Rough figures, taken from calculations and perturbed at random.

Applied to interstitial Sn diffusion in wurtzite AlN (q=+4) (remark: r2SCAN's barrier changed by -0.40 eV from the smaller supercell to the larger, so it may not be converged in the cell's size; In r2SCAN a form with the displaced host atom further from the guest, or the host further rearranged, lies up to 0.5 eV below the lowest compact form), approximate r2SCAN gives the activation barrier for 3D migration (upper bound) as 2.82 eV.
The activation barrier for 3D migration (upper bound) that approximate r2SCAN assigns to Cl migration by the interstitial mechanism in Ga2O3 (C2/m, β-phase, charge -1) is about 2.43 eV.
Result for interstitial F diffusion in zircon-type HfSiO4 (q=+1), approximate r2SCAN level, activation barrier for 3D migration (upper bound): about 1.92 eV.
In this work, the activation barrier for 3D migration (upper bound) for interstitial Hf diffusion in bulk 2H-WSe2 (q=+2, unpaired electrons: 2) (remark: r2SCAN's barrier changed by -0.15 eV from the smaller supercell to the larger, so it may not be converged in the cell's size) at the approximate r2SCAN level is about 3.09 eV.
